Crystal & Space group & Method & Remark & Predicted band gap [eV] \\
\hline
Rh2Ni5Si & Pmm2 & ML-r²SCAN & - & 0.00 \\
C14H12N2O5 & P-1 & ML-r²SCAN+rVV10 & - & 2.28 \\
CaPbCl4 & P4/mmm & ML-r²SCAN & - & 3.83 \\
RbKBeBr4 & P21/m & ML-r²SCAN+rVV10 & - & 5.19 \\
Co4La3Ni2V3O16 & P2 & ML-r²SCAN & - & 0.31 \\
La4Pt3Te & Cmcm & ML-r²SCAN+rVV10 & - & 0.00 \\
TbCoSb2 & I4/m & ML-r²SCAN & 4f levels left out & 0.00 \\
La4ZnGe3 & Pmm2 & ML-r²SCAN & - & 0.00 \\
Ni3Bi & Pm-3m & ML-r²SCAN & - & 0.00 \\
Mg2Cd3In6 & P-1 & ML-r²SCAN & - & 0.00 \\
Mn3Ni12P6Pd2Ru & P-6 & ML-r²SCAN & - & 0.00 \\
LaScHfIr2 & I-4m2 & ML-r²SCAN & - & 0.00 \\
Li2CaTe2 & P-3m1 & ML-r²SCANh & - & 3.21 \\
CsHo2CuSe4 & Cmcm & ML-r²SCAN & 4f levels left out & 1.12 \\
BaHfGa2Ge & I4mm & ML-r²SCAN & - & 0.00 \\
Sr2Rh3Si & R-3m & ML-optB86b-vdW & - & 0.00 \\
Al2Cu4Ni8Pt5 & P4/mmm & ML-r²SCAN & - & 0.00 \\
K3BiTeSO9 & C2/m & ML-r²SCAN & - & 3.29 \\
KSrP & F-43m & ML-r²SCAN & - & 1.78 \\
Ba2Gd2Cu2Ti2O11 & Pmc21 & ML-r²SCAN+U & - & 1.34 \\
Sc2SiTeI8 & P1 & ML-r²SCAN+rVV10 & - & 1.79 \\
YRuAl & Pnma & ML-r²SCAN & - & 0.00 \\
Ca3Ni4Al4 & Immm & ML-r²SCAN & - & 0.00 \\
Bi2TaO5F & Pca21 & ML-r²SCAN & - & 2.98 \\